Machine-learning estimates for materials that may not exist

Q: What does ML-r²SCAN with HSE06 band edges give for a tin-for-antimony substitution in InSb (F-43m, cubic) (in the growth limit that most favours this defect) (remark: further charges may be stable)?
A: The defect formation energy with E<sub>F</sub> halfway between the VBM and CBM is 0.38 eV.

Task: estimate the ML-r²SCAN+rVV10 with HSE06 band edges result for interstitial nitrogen in W<sub>3</sub>Te<sub>2</sub>Se<sub>4</sub> (P-6m2, hexagonal) (in the growth limit that most favours this defect) (remark: further charges may be stable).
Answer: defect formation energy with E<sub>F</sub> halfway between the VBM and CBM 2.72 eV

Q: What does ML-r²SCAN+rVV10 with HSE06 band edges give for interstitial Te in Cs2Ce2Te5 (Cmce) (in the growth that favours it most) (remark: further charges may be stable)?
A: The defect formation energy with E<sub>F</sub> halfway between the VBM and CBM is 1.01 eV.

Task: estimate the ML-r²SCAN+rVV10 with HSE06 band edges result for a bromine-for-sulfur substitution in CuAu<sub>2</sub>PS<sub>4</sub> (P1, triclinic) (in the growth limit that most favours this defect) (remark: further charges may be stable).
Answer: defect formation energy with E<sub>F</sub> halfway between the VBM and CBM 1.58 eV

Task: estimate the ML-r²SCAN+rVV10 with HSE06 band edges result for a fluorine-for-tellurium substitution in CuGaTeSe (Cc, monoclinic) (in the growth limit that most favours this defect) (remark: further charges may be stable).
Answer: defect formation energy with E<sub>F</sub> halfway between the VBM and CBM 1.99 eV

Q: What does ML-r²SCAN with HSE06 band edges give for a lanthanum-for-strontium substitution in SrHfF<sub>6</sub> (Cmme, orthorhombic) (in the growth limit that most favours this defect) (remark: further charges may be stable)?
A: The defect formation energy with E<sub>F</sub> halfway between the VBM and CBM is -2.21 eV.

Task: estimate the ML-r²SCAN with HSE06 band edges result for beryllium on the tin site in Ag<sub>2</sub>BeSnS<sub>4</sub> (I-4, tetragonal) (in the growth limit that most favours this defect) (remark: further charges may be stable).
Answer: defect formation energy with E<sub>F</sub> halfway between the VBM and CBM 1.38 eV

Task: estimate the ML-r²SCAN+rVV10 with HSE06 band edges result for F substituting for S in monoclinic Ag2HgSnTe3S (Cm) (in the growth that favours it most) (remark: further charges may be stable).
Answer: defect formation energy with E<sub>F</sub> halfway between the VBM and CBM 1.13 eV

Task: estimate the ML model of the study of a defect (r²SCAN+rVV10, against HSE06's band edges, with one trapped carrier's self-interaction removed) result for an iron-for-tin substitution in CaMgSn<sub>2</sub>N<sub>4</sub> (R-3m, rhombohedral) (remark: further charges may be stable).
Answer: defect formation energy for a midgap Fermi level, minimized over the allowed atomic chemical potentials 1.68 eV

Task: estimate the ML-r²SCAN with HSE06 band edges result for a lanthanum-for-calcium substitution in Ca<sub>3</sub>Mg<sub>3</sub>BiAuF<sub>20</sub> (Cmc2<sub>1</sub>, orthorhombic) (in the growth limit that most favours this defect) (remark: further charges may be stable).
Answer: defect formation energy with E<sub>F</sub> halfway between the VBM and CBM 0.00 eV

Q: What does an ML model of the study of a defect (r²SCAN, against HSE06's band edges) give for a titanium-for-germanium substitution in MgIn<sub>2</sub>GeN<sub>4</sub> (I-42m, tetragonal) (remark: further charges may be stable)?
A: The defect formation energy for a midgap Fermi level, minimized over the allowed atomic chemical potentials is 0.14 eV.

Q: What does ML-r²SCAN+rVV10 with HSE06 band edges give for a fluorine-for-sulfur substitution in ordered ZrSe<sub>0.5</sub>S<sub>1.5</sub> (C2/m, monoclinic) (in the growth limit that most favours this defect) (remark: further charges may be stable)?
A: The defect formation energy with E<sub>F</sub> halfway between the VBM and CBM is 0.21 eV.

Task: estimate the ML-r²SCAN with HSE06 band edges result for a native oxygen interstitial in Sr<sub>3</sub>V<sub>2</sub>O<sub>8</sub> (R-3, rhombohedral) (in the growth limit that most favours this defect) (remark: further charges may be stable).
Answer: defect formation energy with E<sub>F</sub> halfway between the VBM and CBM 2.01 eV

Q: What does an ML model of the study of a defect (r²SCAN, against HSE06's band edges) give for a vanadium-for-copper substitution in Cu<sub>3</sub>In<sub>2</sub>GaSe<sub>6</sub> (C2, monoclinic) (remark: further charges may be stable)?
A: The defect formation energy for a midgap Fermi level, minimized over the allowed atomic chemical potentials is 1.09 eV.

Q: What does ML-r²SCAN+rVV10 with HSE06 band edges give for interstitial hydrogen in HgZn<sub>2</sub>Te<sub>3</sub> (Cmc2<sub>1</sub>, orthorhombic) (in the growth limit that most favours this defect) (remark: further charges may be stable)?
A: The defect formation energy with E<sub>F</sub> halfway between the VBM and CBM is 1.93 eV.

Q: What does ML-r²SCAN with HSE06 band edges give for a manganese monovacancy in Sr<sub>2</sub>MnS<sub>3</sub> (Pmn2<sub>1</sub>, orthorhombic) (in the growth limit that most favours this defect) (remark: further charges may be stable)?
A: The defect formation energy with E<sub>F</sub> halfway between the VBM and CBM is 0.71 eV.

Q: What does ML-r²SCAN with HSE06 band edges give for interstitial copper in ZrSiO<sub>4</sub> (I4<sub>1</sub>/a, tetragonal) (in the growth limit that most favours this defect) (remark: further charges may be stable)?
A: The defect formation energy with E<sub>F</sub> halfway between the VBM and CBM is 4.21 eV.

Task: estimate the ML-r²SCAN with HSE06 band edges result for a cobalt-for-tellurium substitution in Y<sub>2</sub>Te<sub>2</sub>O<sub>9</sub> (Pbcn, orthorhombic) (in the growth limit that most favours this defect) (remark: further charges may be stable).
Answer: defect formation energy with E<sub>F</sub> halfway between the VBM and CBM 3.50 eV

Task: estimate the ML-r²SCAN+rVV10 with HSE06 band edges result for a potassium-for-barium substitution in Ba<sub>2</sub>CaAl<sub>2</sub>As<sub>4</sub> (C2/m, monoclinic) (in the growth limit that most favours this defect) (remark: further charges may be stable).
Answer: defect formation energy with E<sub>F</sub> halfway between the VBM and CBM 0.04 eV

Q: What does ML-r²SCAN with HSE06 band edges give for a fluorine monovacancy in YIn<sub>3</sub>CuF<sub>14</sub> (P6<sub>3</sub>/m, hexagonal) (in the growth limit that most favours this defect) (remark: further charges may be stable)?
A: The defect formation energy with E<sub>F</sub> halfway between the VBM and CBM is 0.20 eV.

Task: estimate the ML model of the study of a defect (r²SCAN+rVV10, against HSE06's band edges) result for an indium-for-cadmium substitution in ordered Mg<sub>0.25</sub>Cd<sub>0.75</sub>S (P-43m, cubic) (remark: further charges may be stable).
Answer: defect formation energy for a midgap Fermi level, minimized over the allowed atomic chemical potentials -0.52 eV

Q: What does an ML model of the study of a defect (r²SCAN, against HSE06's band edges) give for a palladium-for-manganese substitution in MnS (Pnnm, orthorhombic) (remark: further charges may be stable)?
A: The defect formation energy for a midgap Fermi level, minimized over the allowed atomic chemical potentials is 1.05 eV.

Task: estimate the ML-r²SCAN with HSE06 band edges result for interstitial O in Eu3Y(PO4)4 (Cm) (in the growth that favours it most) (remark: further charges may be stable).
Answer: defect formation energy with E<sub>F</sub> halfway between the VBM and CBM 2.71 eV

Q: What does ML-r²SCAN with HSE06 band edges give for a sulfur monovacancy in Be<sub>3</sub>Al<sub>6</sub>PS<sub>13</sub> (Pbca, orthorhombic) (in the growth limit that most favours this defect) (remark: further charges may be stable)?
A: The defect formation energy with E<sub>F</sub> halfway between the VBM and CBM is 1.79 eV.